Machine-learning estimates, not calculations

Mo-terminated A15-structured Mo3Si (001)–Sn (100) interface | ML-estimated r2SCAN+rVV10 (remark: this method has passed no lab check, and failed one on pairs that react) | interfacial cleavage energy 2.62 J m⁻²